Predictions of a model fitted to DFT for real and hypothetical materials (not simulated directly):

Q: What does ML-DFT (r2SCAN) give for Rb3(B12H12)Br [No. 166]?
A: The electron mass (in the ab plane) is 0.4 m_e.

Task: estimate the ML-DFT (r2SCAN) result for Rb2SrHfF8 [I-4].
Answer: elastic constant (C11) 82 GPa